These calculated values have been blurred a little, so none is exact

Within approximate HSE06, substitutional C on the Ga site as a nearest neighbour of Al substituting for Ga in wurtzite GaN is found to have a binding energy of the pair in charge state +2 of 0.54 eV. Within approximate HSE06, one Ti atom in place of a host Zr atom and the Ca-on-Zr substitution on neighbouring sites in monoclinic ZrO2 is found to have a defect-pair binding energy for Ca_Zr(-2) + Ti_Zr(-1) → Ca_Zr–Ti_Zr(-3) of -0.2 eV. A complex of hafnium substituting for aluminum and hafnium substituting for aluminum in alpha-Al2O3 was studied in approximate HSE06, where its +1/0 level relative to the VBM equals 6.44 eV. Within approximate HSE06, Ga on In's site next to N on O's site in cubic In2O3 is found to have a defect-pair binding energy for Ga_In(0) + N_O(0) → Ga_In–N_O(0) of -0.15 eV. Within approximate HSE06, a complex of a gallium atom occupying a silicon site and phosphorus replacing a carbon atom in 4H-SiC is found to have an energy gain upon Ga_Si(-1) + P_C(+1) → Ga_Si–P_C(0) of 0.75 eV. Within approximate HSE06, Sr on Hf's site next to interstitial H in HfO2 (space group Pca21) is found to have a charge-conserving binding energy for Sr_Hf(-2) + H_i(+1) → Sr_Hf–H_i(-1) of 0.59 eV. Within approximate HSE06, P_int in the +3 charge state in Ga2O3 (β-phase) is found to have a hopping barrier for long-range diffusion (along [0 1 0]) of 2.05 eV. Interstitial P with charge -1 in HfZrO4 (space group Pc) (ordered ferroelectric) was studied in approximate r2SCAN, where its migration enthalpy (along [0 0 1]) equals 0.05 eV. Within approximate HSE06, a complex of N substituting for O and the N-on-O substitution at nearest-neighbour separation in bixbyite Sc2O3 is found to have a E(+3/+2) − E_VBM of 1.5 eV. Mn atom at an interstitial site, q = 0 in hafnon, HfSiO4 (unpaired electrons: 3) was studied in approximate r2SCAN, where its hopping barrier for long-range diffusion (along [0 0 1]) equals 0.07 eV. Au on the Si sublattice immediately neighbouring an interstitial Cr atom in silicon was studied in approximate HSE06, where its charge-conserving binding energy for Au_Si(-1) + Cr_i(+1) → Au_Si–Cr_i(0) equals 1.17 eV. Within approximate HSE06, diffusing Ru interstitials with charge 0 in SiGe (ordered zinc-blende, unpaired electrons: 2) (remark: The search reached its limit of time before it had tried every likely hop, so a lower path is likelier than usual) is found to have a hopping barrier for long-range diffusion (in all three dimensions) of 0.88 eV. Within approximate r2SCAN, sulfur hopping via vacancies in AlN (space group P63mc) (wurtzite, on N's site, paired with a vacancy of N, charge +2) (remark: The guest and the vacancy have formal charges of one sign, so they may repel, and be kept together only by the definition) is found to have a migration barrier (within the (0 0 1) plane) of 4.77 eV. Interstitial Hf carrying total charge +2 in ZnS (zinc-blende) was studied in approximate HSE06, where its migration barrier (in all three dimensions) equals 0.37 eV. The As_Ga-Mg_Ga pair in zinc-blende GaAs was studied in approximate HSE06, where its +1/0 charge-state transition energy above the VBM equals 0.56 eV. Te substituting for As as a nearest neighbour of Si occupying one Al site in zinc-blende AlAs was studied in approximate HSE06, where its depth of the +2/0 level below the CBM equals 0.85 eV. As on Si's site next to Mg on Si's site in quartz (SiO2) (space group P3221) was studied in approximate HSE06 (remark: As_Si–Mg_Si(-3) has rearranged away from the named sites; the host may rearrange around As_Si–Mg_Si(-3); As_Si–Mg_Si(-3) may not be converged), where its (-1/-3) level measured from the valence band maximum equals 6.26 eV. Within approximate HSE06, a complex of Ga on the Ge site and a Li_i interstitial in germanium is found to have a binding energy (attraction positive) for Ga_Ge(-1) + Li_i(+1) → Ga_Ge–Li_i(0) of 0.37 eV. N at an O site paired with a missing O atom in MgO (space group Fm-3m) was studied in approximate HSE06 (remark: N_O–v_O(+5) may not be converged), where its transition level above valence band (+5/+2) equals 0.21 eV. Within approximate r2SCAN, interstitial Sn atoms, q = +2 in WSe2 (bulk 2H) (remark: r2SCAN's barrier changed by -0.26 eV from the smaller supercell to the larger, so it may not be converged in the cell's size) is found to have a migration energy (within the (0 0 1) plane) of 1.67 eV. Within approximate HSE06, magnesium at a silicon site paired with magnesium substituting for silicon in β-Si3N4 (remark: Mg_Si–Mg_Si(-4) may not be converged) is found to have a reaction energy gain for Mg_Si(-2) + Mg_Si(-2) → Mg_Si–Mg_Si(-4) of -1.99 eV. Within approximate HSE06, a vacant N site next to a H interstitial in bulk hexagonal BN is found to have a binding energy at E_F = the valence band's top of -0.25 eV. The Cd_Ga-V_P pair in cubic GaP was studied in approximate HSE06 (remark: v_P can rearrange into a lower defect), where its stabilization energy of the pair in Cd_Ga(-1) + v_P(+3) → Cd_Ga–v_P(+2) equals 1.4 eV. Within approximate HSE06, a nearest-neighbor pair of a H_i interstitial and a N atom occupying an O site in anatase TiO2 is found to have a binding energy of the 0 complex of 0.84 eV.